Rough figures, taken from calculations and perturbed at random.

The approximate HSE06 hybrid DFT number for the binding energy (positive if they attract) (between neutral defects) of the complex formed by a magnesium-on-indium substitution and a tin-on-indium substitution in zinc blende InP (F4̄3m) is about 1.79 eV.
For reference, the approximate r2SCAN meta-GGA binding energy (positive if they attract) (Al_Sc(0) + v_O(+1) → Al_Sc–v_O(+1)) for the complex formed by an aluminum-on-scandium substitution and an oxygen vacancy in cubic Sc₂O₃ (Ia3̄) is 0.1 eV.
This section concerns the complex formed by a scandium-on-titanium substitution and a strontium vacancy in tetragonal SrTiO₃ (remark: sensitive to the host's soft mode; the perfect host can distort, which the reference lacks; the host may rearrange around Sc_Ti–v_Sr(0); the host may rearrange around v_Sr(0)), whose binding energy (positive if they attract) (between neutral defects) in approximate HSE06 hybrid DFT is 0.3 eV.
Note on diffusion of the O_Si-V_Si complex in 3C-SiC (q = -2, unpaired electrons: 2) (remark: If the spin changes on the way, to 0 unpaired electrons, the barrier in r2SCAN could be as low as 6.79 eV; If the spin changes on the way, to 0 unpaired electrons, the barrier in HSE06 could be as low as 6.85 eV; In r2SCAN, in the smaller cell, this record's own spin lies at only 7.41 eV at the highest saddle of the path with 0 unpaired electrons): migration barrier (in all three dimensions) with approximate HSE06 hybrid DFT is 8.19 eV.
The approximate r2SCAN meta-GGA prediction for the free energy of segregation to grain boundaries of Ti-doped Pt at 500 K is about 0.0 eV.
Method: approximate r2SCAN meta-GGA; property: migration barrier (along [0 0 1]); structure: Ta migration by the interstitial mechanism in Si3N4 (P63/m, β-phase, charge +2, unpaired electrons: 3); value: about 1.73 eV.
At the approximate HSE06 hybrid DFT level, the shift of the band offsets (GaAs less Ge) for substitutional Si on the Ge site at the GaAs/Ge(110) interface (1.46×10¹⁴ per cm²) is about 0.0 eV.
The approximate HSE06 hybrid DFT data give the metastable transition level above valence band (+2/+1) for Y on La's site next to interstitial O in hexagonal La2O3 (P-3m1) as about 1.6 eV.
